a-Al0.36Ta0.34Ge0.3O1.99 | ML-r2SCAN with HSE06's shift (remark: a learned potential made the glass; this method failed a lab check) | estimated optical band gap E_g from the Tauc plot: 5.01 eV
a-Hf0.55H0.45 (1.951 g/cc) | ML-r2SCAN+rVV10 (remark: a learned potential made the glass) | E_form: -0.43 eV per atom
MnCrTeBr8 [F-43m] | ML-r2SCAN+U+rVV10 | m_h: 2.70 m0
C9H17ClO6 [P21], Cl and O on each other's sites, charge: 0 | ML-r2SCAN+rVV10 | formation energy of a close antisite pair: 2.05 eV
GaPO4 (gallium(III) phosphate) [Cmcm] | ML-r2SCAN | effective mass of electrons: 0.43 m0
La3Zn [P4/mmm] | ML-r2SCAN | ω_p: 3.70 eV
Am2O2S [P-3m1] | ML-r2SCAN | bulk modulus B: 108 GPa
Fe2Ga4Al [P4/mbm], (210) facet | ML-r2SCAN | electron work function: 4.35 eV